Calculated results with some random noise added

We ran approximate HSE06 on a nearest-neighbor pair of an O interstitial and a H_i interstitial in ferroelectric orthorhombic HfO2 (remark: the host may rearrange around O_i(+2)) and found that its equilibrium binding energy at the host's own trapped hole's level is -0.77 eV.
When S on the O site paired with Sn replacing a Si atom in alpha-quartz SiO2 (P3221) is calculated with approximate HSE06, the energy gain upon S_O(+1) + Sn_Si(0) → S_O–Sn_Si(+1) is 0.87 eV.
When Hf on Al's site next to Y on Al's site in α-Al2O3 is calculated with approximate HSE06, the binding energy (positive if they attract) (Fermi level at mid-gap) is 0.6 eV.
We ran approximate HSE06 on the V_Ca defect with an interstitial F atom as its nearest neighbour in cubic CaF2 (remark: v_Ca–F_i(-3) may not be converged) and found that its binding energy (positive if they attract) (Fermi level at the conduction band's bottom) is -0.55 eV.
We ran approximate HSE06 on substitutional Te on the Si site directly beside Te at a site normally held by Si in silicon and found that its binding energy with pair and constituents neutral is 1.57 eV.
We ran approximate HSE06 on substitutional Zn on the Ga site immediately neighbouring Zn occupying one Ga site in beta-Ga2O3 and found that its energy released by the reaction Zn_Ga(-1) + Zn_Ga(0) → Zn_Ga–Zn_Ga(-1) is 0.44 eV.
When Mg on Ga's site next to O on N's site in alpha-GaN is calculated with approximate HSE06, the binding energy (positive if they attract) (Fermi level at mid-gap) is 0.91 eV.
We ran approximate HSE06 on a complex of a beryllium atom occupying an aluminum site and a missing arsenic atom in zinc-blende AlAs (remark: the host may rearrange around Be_Al–v_As(-2)) and found that its binding energy of the pair in charge state -2 is -0.06 eV.